Estimates for ideal, clean interfaces

compound, functional, remark, result
NbIr₃(100) [Pm3̄m]/ScPt(110) [Pm3̄m] interface, ML-estimated r²SCAN+rVV10, -, separation work 4.22 J/m^2
YCu₅(112̄1) [P6/mmm]/ScB₂(0001) [P6/mmm] interface, ML-estimated r²SCAN+rVV10, -, separation work 4.56 J/m^2
LaAlO₃(112̄0) [R3̄c]/ScTaO₄(110) [P2/c] interface, ML-estimated r²SCAN+rVV10, -, separation work 2.08 J/m^2
ZrTe(101̄0) [P6̄m2]/Sr₃BiN(100) [Pm3̄m] interface, ML-estimated r²SCAN+rVV10, this method failed a lab check: work of separation, separation work 0.87 J/m^2
Pd(001) on ScPO4(100) (zircon structure), ML-estimated r²SCAN+rVV10, this method failed a lab check: a work of adhesion's change between two substrates, ideal work of separation (W_sep) 0.82 J/m^2
P21 AsS2(100) on P4/nmm Ba2OTe(001), ML-estimated r²SCAN+rVV10, -, separation work 0.44 J/m^2
NdTe(100) [Fm3̄m]/HfMo₂(111) [Fd3̄m] interface, ML-estimated r²SCAN+rVV10, -, separation work 2.44 J/m^2
YSi₂(001) [I4₁/amd]/GaP(110) [F4̄3m] interface, ML-estimated r²SCAN+rVV10, this method failed a lab check: work of separation, separation work 1.06 J/m^2
Pbcn W2C(101) on Pmn21 Cu3AsS4(010), ML-estimated r²SCAN+rVV10, this method failed a lab check: work of separation, separation work 3.35 J/m^2
Pt(111) [Fm3̄m]/ScS(100) [Fm3̄m] interface, ML-estimated r²SCAN+rVV10, -, separation work 3.21 J/m^2
MgPd(110) [Pm3̄m]/TiN(100) [Fm3̄m] interface, ML-estimated r²SCAN+rVV10, -, separation work 1.59 J/m^2
MgPdF₆(011̄2) [R3̄]/AgInS₂(101) [I4̄2d] interface, ML-estimated r²SCAN+rVV10, -, separation work 0.67 J/m^2
Fm-3m TiC(100) on I4/mmm Ca4Sb2O(001), ML-estimated r²SCAN+rVV10, this method failed a lab check: work of separation, separation work 0.69 J/m^2
Fe₄N(111) [Pm3̄m]/MgPd(111) [Pm3̄m] interface, ML-estimated r²SCAN+rVV10, -, separation work 2.96 J/m^2
P63/mmc Ti2AlC(0001) on Cmm2 V2MoO8(010), ML-estimated r²SCAN+rVV10, this method failed a lab check: work of separation, separation work 5.11 J/m^2
Fm-3m Cs2ZrCl6(110) on Pnma Sr3GeO(100), ML-estimated r²SCAN+rVV10, -, separation work 0.49 J/m^2